Machine-learning estimates, not calculations

We ran ML-estimated r2SCAN+rVV10 on a NbRu(101) (P4/mmm)/ScB2(11-20) (P6/mmm) junction and found that its interfacial work of separation is 4.36 J/m^2.
When a Pt3Ge2(100) (Pnma)/MgBr2(0001) (P-3m1) junction is calculated with ML-estimated r2SCAN+rVV10 (remark: this method failed a lab check: work of separation), the interfacial work of separation is 0.37 J/m^2.
We ran ML-estimated r2SCAN+rVV10 on P6/mmm VB2(10-11) on Cmcm HfGe2(010) and found that its interfacial work of separation is 3.16 J/m^2.
When Pm-3m HoHg(110) on F-43m TaRuSb(110) is calculated with ML-estimated r2SCAN+rVV10 (remark: this method failed a lab check: work of separation), the interfacial work of separation is 2.79 J/m^2.
When a TiRe(100) (Pm-3m)/TbHg(110) (Pm-3m) junction is calculated with ML-estimated r2SCAN+rVV10, the interfacial work of separation is 3.39 J/m^2.
We ran ML-estimated r2SCAN+rVV10 on a WN(0001) (P-6m2)/Ta5Si3(101) (I4/mcm) junction and found that its interfacial work of separation is 6.21 J/m^2.
When P63/mmc V2AlC(0001) on Fm-3m Ca(110) is calculated with ML-estimated r2SCAN+rVV10, the interfacial work of separation is 2.04 J/m^2.
We ran ML-estimated r2SCAN+rVV10 on a Pt(100) (Fm-3m)/Bi(01-15) (R-3m) junction and found that its interfacial work of separation is 2.82 J/m^2.
We ran ML-estimated r2SCAN+rVV10 on a Ti3O(0001) (P-31c)/C(111) (Fd-3m) junction (remark: this method failed a lab check: work of separation) and found that its interfacial work of separation is 6.89 J/m^2.
When anti-CdI2-structured Nb2C(01−12) with a Sn(100) overlayer is calculated with ML-estimated r2SCAN+rVV10 (remark: this method has passed no lab check, and failed one on pairs that react), the interfacial work of separation is 2.46 J/m^2.
When a NaTmS2(10-14) (R-3m)/La2TiO5(100) (Pnma) junction is calculated with ML-estimated r2SCAN+rVV10, the interfacial work of separation is 1.07 J/m^2.
We ran ML-estimated r2SCAN+rVV10 on a LaSn3(100) (Pm-3m)/NaYS2(0001) (R-3m) junction (remark: this method failed a lab check: work of separation) and found that its interfacial work of separation is 0.45 J/m^2.
When a Rb2Te(110) (Fm-3m)/SrS2(112) (I4/mcm) junction is calculated with ML-estimated r2SCAN+rVV10, the interfacial work of separation is 0.75 J/m^2.
We ran ML-estimated r2SCAN+rVV10 on a Ti5Al2C3(0001) (R-3m)/Hf2Ge(101) (I4/mcm) junction and found that its interfacial work of separation is 3.51 J/m^2.
We ran ML-estimated r2SCAN+rVV10 on an YScO3(001) (Pnma)/Si3Ge(112) (P-4m2) [diamond structure (110)] junction and found that its interfacial work of separation is 1.82 J/m^2.
We ran ML-estimated r2SCAN+rVV10 on an Au(110) (Fm-3m)/Fe3Al(100) (Fm-3m) junction and found that its interfacial work of separation is 3.5 J/m^2.
We ran ML-estimated r2SCAN+rVV10 on a HfS2(0001) (P-3m1)/MgF2(100) (P4_2/mnm) junction and found that its interfacial work of separation is 0.22 J/m^2.
When Pnma Ir2Si(100) on F-43m ZnTe(100) is calculated with ML-estimated r2SCAN+rVV10 (remark: this method failed a lab check: work of separation), the interfacial work of separation is 1.93 J/m^2.
We ran ML-estimated r2SCAN+rVV10 on a Th(111) (Fm-3m)/ScB12(100) (Fm-3m) junction and found that its interfacial work of separation is 3.62 J/m^2.
We ran ML-estimated r2SCAN+rVV10 on an YGa2(10-11) (P6/mmm)/Ca2PI(0001) (R-3m) junction (remark: this method failed a lab check: work of separation) and found that its interfacial work of separation is 0.3 J/m^2.
When a PtAl(100) (P2_13)/TiAlN2(001) (P4/mmm) [rock salt (100)] junction is calculated with ML-estimated r2SCAN+rVV10, the interfacial work of separation is 2.16 J/m^2.
When Pm-3m MgPd(111) on R-3m RbTmS2(10-14) is calculated with ML-estimated r2SCAN+rVV10 (remark: this method failed a lab check: work of separation), the interfacial work of separation is 1.1 J/m^2.
We ran ML-estimated r2SCAN+rVV10 on a TiGa3(101) (I4/mmm)/PrHg(100) (Pm-3m) junction and found that its interfacial work of separation is 2.66 J/m^2.
We ran ML-estimated r2SCAN+rVV10 on an YSi2(001) (I4_1/amd)/MgCu2(100) (Fd-3m) junction and found that its interfacial work of separation is 2.63 J/m^2.
We ran ML-estimated r2SCAN+rVV10 on P4/nmm Bi2OS2(001) on F-43m AlP(110) and found that its interfacial work of separation is 0.78 J/m^2.
We ran ML-estimated r2SCAN+rVV10 on a BaMg2As2(0001) (P-3m1)/Ge(111) (Fd-3m) junction and found that its interfacial work of separation is 1.11 J/m^2.
When P42/mnm MoO2(100) on P6/mmm LaGa2(0001) is calculated with ML-estimated r2SCAN+rVV10, the interfacial work of separation is 2.7 J/m^2.
We ran ML-estimated r2SCAN+rVV10 on Fm-3m Ca(111) on Cmce Ga(100) and found that its interfacial work of separation is 1.93 J/m^2.
When a Pt3Ge(101) (I4/mcm)/HfIr3(111) (Pm-3m) junction is calculated with ML-estimated r2SCAN+rVV10, the interfacial work of separation is 4.71 J/m^2.
We ran ML-estimated r2SCAN+rVV10 on a Ru7B3(0001) (P6_3mc)/LaRu2(100) (Fd-3m) junction and found that its interfacial work of separation is 4.16 J/m^2.
When C2/c Nb2O5(100) on Pbam Ca2SnO4(010) is calculated with ML-estimated r2SCAN+rVV10, the interfacial work of separation is 1.4 J/m^2.
When an Au(110) (Fm-3m)/LaZn(100) (Pm-3m) junction is calculated with ML-estimated r2SCAN+rVV10, the interfacial work of separation is 3.38 J/m^2.